Wherever a method is named below, the value is a machine-learned estimate of what it would give, not a calculation or measurement. Some random noise has been added.

For reference, the estimated r2SCAN+rVV10 work of separation (relaxed, with the impurity staying on whichever surface gives the lower energy) for the Cu(111)/tugarinovite-structured MoO2(100) interface with chlorine at 0.40 monolayer coverage (remark: this method has passed no lab check, and failed one on pairs that react) is 0.8 J m-2.
In this work, the work of separation (relaxed, with the impurity staying on whichever surface gives the lower energy) for Cu(111) on tugarinovite-structured MoO2(100) with chlorine at a dose of 7.3e14 cm^-2 where the two meet (remark: not checked against measurements) at the estimated r2SCAN level is 0.5 J m-2.
With exchange and correlation described by estimated r2SCAN+rVV10, the work of adhesion (energy per area to part the interface into relaxed surfaces, leaving the impurity where the energy is lower) for an interface holding 12.9 atoms of hydrogen per square nanometre between W(110) and Co2Si-structured Ni2Si(210) (remark: this method has passed no lab check, and failed one on pairs that react) is 2.38 J m-2.
Result for TiAl(101) on orthorhombic perovskite-structured CaZrO3(001) with 2.2e14 atoms/cm² of fluorine trapped beneath the film (remark: this method failed a lab check: a work of adhesion's change between two substrates), estimated r2SCAN+rVV10 level, work of separation: 1.8 J m-2.
Question: For the Ag(001)/anti-rutile-structured Ti2N(101) stack with 4.7 boron atoms per square nanometre between the layers (remark: this method has passed no lab check, and failed one on pairs that react), what is the relaxed interfacial work of separation in estimated r2SCAN+rVV10? Answer: 2.8 J m-2.
The estimated r2SCAN+rVV10 number for the relaxed work of adhesion of Ag(001)/TaN(10-10) (tungsten carbide type) with sulfur at a coverage of 1/4 ML between film and substrate (remark: this method has passed no lab check, and failed one on pairs that react) is about 1.12 J m-2.
Next is an overlayer of Ti(0001) on rutile-structured ZnF2(100) with phosphorus impurities at 1.1e15 cm⁻² at the buried interface (remark: not checked against measurements), where estimated r2SCAN puts the relaxed work of separation (cost per unit area of detaching the film, with the impurity on the more favourable face) at 0.6 J m-2.
The estimated r2SCAN+rVV10 functional places the work of adhesion (energy per area to part the interface into relaxed surfaces, leaving the impurity where the energy is lower) for a film of Ca(001) on B-terminated aluminium diboride-structured ZrB2(0001) with 1 ML of hydrogen at the interface (remark: this method has passed no lab check, and failed one on pairs that react) at 3.06 J m-2.
